Properties predicted by machine learning for real and hypothetical materials (not simulated directly):

[ML-r2SCAN] Ca8Dy3ZrZn4 [R-3, rhombohedral]: plasma energy ħω_p = 1.6 eV
[ML-r2SCAN+rVV10] Hf4Mg3In4GaPd4 [R3m]: elastic shear modulus = 48 GPa
[ML-r2SCAN] ScZn8InNi5Rh5 [P4/mmm, tetragonal]: estimated bandgap energy = 0.0 eV
[ML-r2SCAN] TiPdMg2 [F-43m, cubic]: bulk modulus = 95 GPa
[ML-r2SCAN with HSE06 band edges] film of RhSn on Si (110), with interfacial Zn (remark: this method failed a lab check): ΦBn = 0.6 eV
[ML-r2SCAN] (001) zinc tungstate surface [P-1, triclinic], from the bulk band edges: ionization potential (IP) = 8.1 eV
[ML-r2SCAN+rVV10] (20-1) CsZnGaAs2 surface [C2/m, monoclinic]: ionization potential (IP) = 2.8 eV
[ML-r2SCAN, quasi-harmonic to first order] gallium antimonate [Cmmm, orthorhombic]: r²SCAN orientation-averaged coefficient of linear thermal expansion at 300 K = 5 ppm/K
[ML-r2SCAN+U] (010) NiPdPt2O6 surface [Cmmm, orthorhombic], from the bulk band edges: ionization potential (IP) = 5.7 eV
[ML-r2SCAN] vanadium [P63/mmc, hexagonal], isolated Hf solute atom: enthalpy of dissolution of the solute from its elemental form = 0.7 eV
[ML-r2SCAN] Sr2Al4Ge3N8 [P-1, triclinic] (remark: without LO-TO splitting): highest phonon wavenumber at q = 0 (without LO–TO splitting) = 867 1/cm
[ML-r2SCAN] Na4PbSi2S6 [C2, monoclinic], at 300 kelvin: lattice thermal conductivity κ_pure of isotopically pure material = 0.8 W/mK